Machine-learning estimates, not calculations

crystal, space group, case, functional, remark, result
4H-SiC, -, Ge on C's site next to Sc on Si's site, estimated HSE06, shallow levels aren't counted, position of the +2/+1 level above the VBM 0.28 eV
diamond cubic Si, #227, Cl interstitial paired with the vanadium interstitial, ML-estimated HSE06, shallow levels aren't counted, (2+/1+) level relative to the valence band maximum 0.43 eV
polar orthorhombic HfO2, -, W-on-Hf substitution and one Lu atom in place of a host Hf atom side by side, estimated HSE06, shallow levels aren't counted, ε(-2/-4) referenced to the valence band edge 5.27 eV
alpha-quartz SiO2, -, Nb on Si's site next to interstitial O, surrogate HSE06, shallow levels aren't counted, position of the -1/-2 level above the VBM 7.45 eV
monoclinic ZrO2, P21/c, B substituting for Zr paired with Re in place of one Zr atom, ML-HSE06, shallow levels aren't counted, E(-1/-2) − E_VBM 4.77 eV
β-Si3N4, -, Be occupying one Si site with substitutional P on the N site as its nearest neighbour, ML-HSE06, shallow levels aren't counted, ε(+2/+1) referenced to the valence band edge 1.42 eV
wurtzite GaN, -, cadmium replacing a gallium atom next to zinc substituting for gallium, estimated HSE06, shallow levels aren't counted, E(0/-1) − E_VBM 0.43 eV
alpha-Al2O3, R-3c, complex of O at an Al site and Sn at an Al site, ML-HSE06, shallow levels aren't counted, ε(-1/-2) above the valence band maximum 4.86 eV